Estimates only: a machine-learned model predicted what each named method would give, and no value below is a calculation or measurement. Some random noise has been added.

The ML-estimated HSE06 value of the pairing energy (isolated neutral defects minus neutral pair, positive if bound) for Ge with the Pd_Ge substitutional defect sitting right next to substitutional Te is 2.1 eV.
In this work, the pair dissociation energy (energy needed to split the neutral pair into isolated neutral defects) for Cd occupying one Y site with Se on the O sublattice as its nearest neighbour in Y2O3 at the ML-estimated HSE06 level is 1.20 eV.
For the 1NN complex of P on the B sublattice with a single W interstitial in BN (P63/mmc), the neutral binding energy (referenced to the two isolated neutral defects, positive if pairing is favoured) expected from ML-estimated HSE06 is 2.18 eV.
Question: For a single Fe atom replacing Zr as a nearest neighbour of one O atom in an interstitial position in ZrSiO4, what is the neutral-pair binding energy (positive when the pair is more stable than its separate neutral parts) in ML-estimated HSE06? Answer: 1.51 eV.
When Ag at an interstitial site immediately neighbouring P on the Cd sublattice in CdTe is treated with ML-estimated HSE06, the pair binding strength (energy by which the neutral pair lies below its separate neutral constituents) is 0.89 eV.
The ML-estimated HSE06 value of the defect-defect binding energy for a single Li atom replacing Sr paired with Bi on the O sublattice at nearest-neighbour distance in tetragonal SrTiO3 (remark: all defects neutral) is about 4.7 eV.
According to ML-estimated HSE06, the complex binding energy (sum of the two neutral formation energies minus that of the neutral pair) for the first-neighbour pair formed by one Cl atom in place of a host O atom and one Bi atom in place of a host O atom in anatase TiO2 equals 2.7 eV.
With exchange and correlation described by ML-estimated r2SCAN, the bulk-to-interface transfer energy (dopant energy at the best interface site minus that in the semiconductor) for the Ti_i defect at the buried interface of amorphous HfO2-covered Ge(001) (remark: an idealized interface; a learned potential made the glass) is -4.76 eV.
Note that the ML-estimated r2SCAN work of separation (relaxed separated slabs minus the joined interface, per unit area, with the impurity on its preferred side) for In(101) bonded to fluorite-type BaF2(111) with 6.1e14 atoms/cm² of H in between (remark: not checked against measurements) is 0.0 J/m2.
What does ML-estimated r2SCAN give for the best-site segregation energy of Co at an interstitial site at the interface of Ta on Ge(001) (remark: an idealized interface)? about -2.22 eV.
Estimated neutral-pair binding energy for the nearest-neighbour pair of the O monovacancy and the Cd-on-Si substitution in hafnon, HfSiO4 (ML-estimated HSE06): 7.09 eV.
If you need the interfacial work of separation for an interface holding 8.1e14 atoms/cm² of F between TiN(001) and La-ended X1 oxyorthosilicate-type La2SiO5(010) (remark: not checked against measurements), ML-estimated r2SCAN gives about 1.6 J/m2.
If you need the dopant segregation energy for one Mn atom in an interstitial position at the interface of Si(001) with an overlayer of amorphous Ga0.7La0.3O1.5 (remark: an idealized interface; a learned potential made the glass), ML-estimated r2SCAN gives about -0.2 eV.
For Si3N4(0001) (β-silicon nitride structure) covered first with C at a coverage of 1/2 ML and then with Sn(100) (remark: this method failed its lab check), the relaxed film-substrate work of separation expected from ML-estimated r2SCAN+rVV10 is 0.7 J/m2.
Density functional theory with ML-estimated r2SCAN+rVV10 puts the impurity-modified work of separation for the Pt(001)-on-Sr-ended SrHfO3(101) (orthorhombic perovskite structure) interface carrying Si at 0.89 monolayer coverage (remark: this method failed a lab check: a work of adhesion's change between two substrates) at 1.7 J/m2.
For the complex binding energy (sum of the two neutral formation energies minus that of the neutral pair) of substitutional W with H at a site normally held by Si as its nearest neighbour in silicon, ML-estimated HSE06 yields 2.2 eV.
